# A fitted model's guesses for known or invented materials

Calculations on Bi2KPt2 (space group No. 164) with ML-r2SCAN+rVV10 yield a Poisson's ratio (μ) of 0.36.
With ML-DFT-r2SCAN, we obtain for GeMg3Sc4 (space group No. 123) a Poisson's ratio (μ) of 0.26.
With ML-r2SCAN+rVV10, we obtain for C9H11FP2O3 (space group P-1) a Poisson's ratio (μ) of 0.30.
With ML-DFT-r2SCAN, we obtain for Cu8Rh2Sr6Te (space group No. 139) a Poisson's ratio (μ) of 0.30.
Calculations on La4NiPTe2 (space group P2/m) with ML-r2SCAN+rVV10 yield a Poisson's ratio (μ) of 0.30.
With ML-DFT-r2SCAN, we obtain for C6ClLa2N6O6Rb (space group No. 176) a Poisson's ratio (μ) of 0.31.
Calculations on Hf9Mn3SiGe6Pd2 (space group Pmc21) with ML-DFT-r2SCAN yield a Poisson's ratio (μ) of 0.26.
With ML-DFT-r2SCAN, we obtain for Zr3Sc9Ag26Pd24Au4 (space group Cm) a Poisson's ratio (μ) of 0.35.
With ML-DFT-r2SCAN, we obtain for Tl3O4 (space group Cmmm) a Poisson's ratio (μ) of 0.37.
Calculations on AuF8InNi (space group No. 14) with ML-DFT-r2SCAN yield a Poisson's ratio (μ) of 0.27.
Calculations on MgPd2Y (space group No. 225) with ML-DFT-r2SCAN yield a Poisson's ratio (μ) of 0.39.
Calculations on Ba7In4Se13 (space group C2/c) with ML-r2SCAN+rVV10 yield a Poisson's ratio (μ) of 0.29.